formula; symmetry; method; conduction-band effective mass [m0]
FSe2SrY; P4/nmm; ML-r2SCAN+rVV10; 0.36
CrGeO6Ti2; Pbca; ML-r2SCAN+U; 6.0
Ac2Lu3O12Sc3; R3; ML-r2SCAN+U; 0.92
HfIn3LaN8Zr2; Cmc2_1; ML-r2SCAN meta-GGA; 0.42
C4H6Cl2N2OP; P-1; ML-r2SCAN+rVV10; 5.9
Cs2RuBr4Cl2; C2/m; ML-r2SCAN+U+rVV10; 15.1
Ba2Cs2In2PaTe8U; C2; ML-r2SCAN+rVV10; 11.2
Cu(NH3)2C2O4; C2/c; ML-r2SCAN+U+rVV10; 24.7